Output of a DFT surrogate for possibly hypothetical materials (not first-principles results):

When melt-quenched amorphous La0.73Nb0.16Ta0.11O1.77 is calculated with ML-r2SCAN meta-GGA (remark: a learned potential made the glass), the total dielectric constant (electronic + ionic) is 24.7.
When amorphous Si38Ge29Se18W15 is calculated with ML-r2SCAN meta-GGA (remark: a learned potential made the glass), the total dielectric constant (electronic + ionic) is 16.7.